Machine-learning estimates, not calculations

| compound | symmetry | case | functional | remark | result |
|---|---|---|---|---|---|
| α-aluminum oxide | R-3c, no. 167 | Be–Y complex (Be_Al–Y_Al) | surrogate hybrid DFT (HSE06) | - | binding energy (positive if they attract) (Be_Al(-1) + Y_Al(0) → Be_Al–Y_Al(-1)) 0.27 eV |
| cadmium telluride | - | C–In complex (C_Te–In_Cd) | surrogate hybrid DFT (HSE06) | - | binding energy (positive if they attract) (C_Te(0) + In_Cd(+1) → C_Te–In_Cd(+1)) 0.31 eV |
| aluminum nitride | - | Nb–Zr complex (Nb_Al–Zr_Al) | ML-predicted hybrid DFT (HSE06) | shallow levels aren't counted | transition level above valence band (0/-1) 4.85 eV |
| anatase titanium dioxide | I4₁/amd, no. 141 | Br–vacancy complex (Br_O–V_Ti) | ML-predicted hybrid DFT (HSE06) | shallow levels aren't counted | transition level above valence band (+1/-1) 1.87 eV |
| rutile germania | P4₂/mnm, no. 136 | Mg–Li complex (Mg_Ge–Liᵢ) | surrogate hybrid DFT (HSE06) | shallow levels aren't counted | transition level above valence band (0/-1) 0.75 eV |
| SiGe | F-43m | Ni migration by the interstitial mechanism, ordered zinc-blende, charge 0 | surrogate hybrid DFT (HSE06) | - | migration barrier 0.47 eV |
| monoclinic zirconium dioxide | - | interstitial Cr (Crᵢ) diffusion, q = +6 | surrogate DFT (r2SCAN) | - | migration barrier 2.14 eV |
| germanium | - | interstitial Cu (Cuᵢ) diffusion, q = 0 | ML-estimated DFT (r2SCAN) | - | migration barrier 0.15 eV |
| o-hafnia | Pca2₁, no. 29 | Zr–H complex (Zr_Hf–Hᵢ) | estimated hybrid DFT (HSE06) | - | binding energy (positive if they attract) (Zr_Hf(0) + H_i(+1) → Zr_Hf–H_i(+1)) -0.02 eV |
| silicon | - | C–Co complex (Cᵢ–Coᵢ) | surrogate hybrid DFT (HSE06) | shallow levels aren't counted | transition level above valence band (0/-1) 0.87 eV |
| beta-silicon nitride | - | Al–Zr complex (Al_Si–Zr_Si) | surrogate hybrid DFT (HSE06) | - | binding energy (positive if they attract) (Al_Si(-1) + Zr_Si(0) → Al_Si–Zr_Si(-1)) -0.03 eV |
| IGZO | P2/m, no. 10 | Mg–Sn complex (Mg_Ga–Sn_Ga), ordered alloy | surrogate hybrid DFT (HSE06) | shallow levels aren't counted | transition level above valence band (+1/0) 0.07 eV |
| zincblende zinc sulphide | - | Na–Na complex (Naᵢ–Naᵢ) | estimated hybrid DFT (HSE06) | shallow levels aren't counted | transition level above valence band (+2/0) 3.26 eV |
| zinc telluride | - | interstitial B (Bᵢ) diffusion, q = +3 | ML-DFT (r2SCAN) | - | migration barrier 0.91 eV |
| CuAu-I ordered GaInAs₂ | P-4m2, no. 115 | La–Ti complex (La_In–Ti_Ga), ordered alloy | ML-estimated hybrid DFT (HSE06) | - | binding energy (positive if they attract) (La_In(0) + Ti_Ga(+1) → La_In–Ti_Ga(+1)) 0.05 eV |
| cubic diamond (carbon) | - | Cl–Cu complex (Cl_C–Cuᵢ) | ML-predicted hybrid DFT (HSE06) | shallow levels aren't counted | transition level above valence band (+1/0) 3.06 eV |
| wurtzite beryllium oxide | P6₃mc, no. 186 | Te–vacancy complex (Te_O–V_O) | ML-hybrid DFT (HSE06) | - | binding energy (positive if they attract) (Te_O(0) + v_O(-1) → Te_O–v_O(-1)) 2.08 eV |
| 4H-silicon carbide | P6₃mc, no. 186 | Pd–vacancy complex (Pd_C–V_Si) | ML-hybrid DFT (HSE06) | - | binding energy (positive if they attract) (between neutral defects) 5.64 eV |
| low quartz (silica) | - | Ca–F complex (Ca_Si–F_O) | ML-hybrid DFT (HSE06) | - | binding energy (positive if they attract) (Ca_Si(-1) + F_O(+1) → Ca_Si–F_O(0)) 3.25 eV |
| gallium nitride | - | Hf–Li complex (Hf_Ga–Li_Ga) | ML-estimated hybrid DFT (HSE06) | shallow levels aren't counted | transition level above valence band (+1/0) 0.13 eV |
| h-boron nitride | - | C–Ti complex (C_N–Ti_B) | ML-hybrid DFT (HSE06) | shallow levels aren't counted | transition level above valence band (0/-1) 4.53 eV |
| ceria (CeO2) | Fm-3m | Mg on Ce's site next to Re on Ce's site | ML-predicted hybrid DFT (HSE06) | - | binding energy (positive if they attract) (Mg_Ce(-2) + Re_Ce(+3) → Mg_Ce–Re_Ce(+1)) 1.17 eV |
| bixbyite indium(III) oxide | - | interstitial Pd (Pdᵢ) diffusion, q = 0 | ML-estimated hybrid DFT (HSE06) | - | migration barrier 0.71 eV |
| 2H-molybdenum disulphide | - | Re–Re complex (Re_Mo–Re_Mo) | ML-predicted hybrid DFT (HSE06) | - | binding energy (positive if they attract) (Re_Mo(0) + Re_Mo(0) → Re_Mo–Re_Mo(0)) 0.26 eV |
| HZO | Pc, no. 7 | In–vacancy complex (In_Hf–V_Zr), ordered alloy | surrogate hybrid DFT (HSE06) | - | binding energy (positive if they attract) (In_Hf(0) + v_Zr(0) → In_Hf–v_Zr(0)) 0.84 eV |
| beta-gallium(III) oxide | C2/m, no. 12 | Lu–Zr complex (Lu_Ga–Zr_Ga) | ML-hybrid DFT (HSE06) | - | binding energy (positive if they attract) (Lu_Ga(0) + Zr_Ga(+1) → Lu_Ga–Zr_Ga(+1)) 0.06 eV |
| magnesium oxide | - | Zr–Cr complex (Zr_Mg–Crᵢ) | surrogate hybrid DFT (HSE06) | shallow levels aren't counted | transition level above valence band (+5/+4) 1.14 eV |
| indium phosphide | - | C–Cu complex (Cᵢ–Cuᵢ) | estimated hybrid DFT (HSE06) | - | binding energy (positive if they attract) (Fermi level at the conduction band's bottom) 0.89 eV |
| gold | - | vacancy-assisted diffusion of substitutional Re on Au sites | estimated DFT (r2SCAN) | - | migration barrier 1.37 eV |
| cubic yttria | - | Ge–W complex (Ge_Y–W_Y) | estimated hybrid DFT (HSE06) | - | binding energy (positive if they attract) (Fermi level at the conduction band's bottom) 0.25 eV |
| rutile tin dioxide | P4₂/mnm, no. 136 | Mg–Y complex (Mg_Sn–Y_Sn) | ML-predicted hybrid DFT (HSE06) | - | binding energy (positive if they attract) (Fermi level at the valence band's top) 1.08 eV |
| wurtzite ZnO | P63mc | vacancy of O next to interstitial K | ML-estimated hybrid DFT (HSE06) | shallow levels aren't counted | transition level above valence band (+3/+1) 1.13 eV |